Estimated by a model fitted to DFT

* cubic VIr3(111) on a monoclinic SrAl4O7(100) substrate: ML-estimated r2SCAN+rVV10 (remark: this method failed a lab check: work of separation) work of separation 1.3 J/m²
* Fm-3m Pd(111) on P63/mmc NbSe2(0001): ML-estimated r2SCAN+rVV10 work of separation 1.7 J/m²
* hexagonal Ta2AlC(0001) on a hexagonal YSi2(11-20) substrate: ML-estimated r2SCAN+rVV10 work of separation 3.5 J/m²
* Fm-3m Cu(100) on I4/mcm Ni2B(101): ML-estimated r2SCAN+rVV10 work of separation 3.9 J/m²
* cubic Ni(111) on a hexagonal MoP(10-11) substrate: ML-estimated r2SCAN+rVV10 work of separation 4.3 J/m²
* hexagonal Ru(10-11) on a hexagonal ScTe(10-13) substrate: ML-estimated r2SCAN+rVV10 work of separation 3.2 J/m²
* P42/ncm AuI(001) on P3121 Te(10-10): ML-estimated r2SCAN+rVV10 work of separation 0.2 J/m²
* cubic Mo3Ge(100) on a cubic RuSi(110) substrate: ML-estimated r2SCAN+rVV10 (remark: this method failed a lab check: work of separation) work of separation 4.3 J/m²
* Zr(0001)/Ta2O5(111) (B-type pentoxide type) interface: ML-estimated r2SCAN+rVV10 (remark: this method failed a lab check: a work of adhesion's change between two substrates) work of separation 2.6 J/m²
* cubic BP(111)B on an orthorhombic PtF4(110) substrate: ML-estimated r2SCAN+rVV10 work of separation 3.2 J/m²
* C2/m Ni3Sn4(001) on Fm-3m ScSe(100): ML-estimated r2SCAN+rVV10 work of separation 1.3 J/m²
* cubic TiTc(111) on an orthorhombic NbB(001) substrate: ML-estimated r2SCAN+rVV10 work of separation 4.8 J/m²
* cubic PbTe(110) on a cubic MgSe2(110) substrate: ML-estimated r2SCAN+rVV10 work of separation 0.8 J/m²
* cubic Nb3Te(100) on a trigonal Ge2Sb2Te5(0001) substrate: ML-estimated r2SCAN+rVV10 (remark: this method failed a lab check: work of separation) work of separation 2.1 J/m²
* hexagonal WN(10-10) on an orthorhombic VB(010) substrate: ML-estimated r2SCAN+rVV10 work of separation 5.2 J/m²
* monoclinic ScAl3N4(010) [wurtzite (11-20)] on a rhombohedral ZnPdF6(01-12) substrate: ML-estimated r2SCAN+rVV10 work of separation 4 J/m²
* monoclinic TaSe3(10-2) on a cubic HoN(100) substrate: ML-estimated r2SCAN+rVV10 (remark: this method failed a lab check: work of separation) work of separation 0.7 J/m²
* orthorhombic BaMgF4(010) on a tetragonal CuAlS2(101) substrate: ML-estimated r2SCAN+rVV10 work of separation 0.6 J/m²
* orthorhombic Cr3C2(001) on an orthorhombic Cu3Sn(001) substrate: ML-estimated r2SCAN+rVV10 work of separation 3.1 J/m²
* Cu3Au(111)/YAlO3(100) (orthorhombic perovskite type) interface: ML-estimated r2SCAN+rVV10 (remark: this method failed a lab check: a work of adhesion's change between two substrates) work of separation 1 J/m²
* orthorhombic Sc2Te3(001) on an orthorhombic BiInO3(010) substrate: ML-estimated r2SCAN+rVV10 work of separation 1.4 J/m²
* orthorhombic HfSi(001) on a rhombohedral CuInO2(01-12) substrate: ML-estimated r2SCAN+rVV10 (remark: this method failed a lab check: work of separation) work of separation 1.7 J/m²
* hexagonal Be(0001) on a tetragonal V3S(110) substrate: ML-estimated r2SCAN+rVV10 work of separation 3 J/m²
* hexagonal Er(10-10) on a tetragonal TaO2(110) substrate: ML-estimated r2SCAN+rVV10 work of separation 3.3 J/m²